Predictions of a model fitted to DFT for possibly hypothetical materials

the (011) Er2ScSi3 surface (Fddd, No. 70) was studied in ML-DFT-r2SCAN, where its WF equals 3.5 eV.
the (001) Sc3ZnGa2Ag2 surface (P4/mmm, No. 123) was studied in ML-DFT-r2SCAN, where its WF equals 4.0 eV.
the (105) LuY5Cu4 surface (P4/mmm, No. 123) was studied in ML-DFT-r2SCAN, where its WF equals 3.3 eV.
the (310) La4ThSbPb4 surface (I4/m, No. 87) was studied in ML-r²SCAN+rVV10, where its WF equals 3.5 eV.
the (01-11) Hf4ON surface (P-3m1, No. 164) was studied in ML-DFT-r2SCAN, where its WF equals 3.6 eV.
the (010) RhNi2P surface (Cmcm, No. 63) was studied in ML-DFT-r2SCAN, where its WF equals 5.0 eV.
Within ML-DFT-r2SCAN, the (100) BaAg2 surface (Cmcm, No. 63) is found to have a WF of 2.9 eV.
the (321) AuAg2 surface (Fm-3m, No. 225) was studied in ML-DFT-r2SCAN, where its WF equals 4.5 eV.
the (011) Cu8AlLi2 surface (Immm, No. 71) was studied in ML-DFT-r2SCAN, where its WF equals 3.6 eV.
Within ML-DFT-r2SCAN, the (0001) surface of La2SiBSe (P63/mmc) is found to have a WF of 4.4 eV.
the (116) Tm4AlBa3 surface (I4/mmm, No. 139) was studied in ML-DFT-r2SCAN, where its WF equals 2.6 eV.
Within ML-DFT-r2SCAN, the (211) surface of In4Ga6Mo15N5 (P4132) is found to have a WF of 4.2 eV.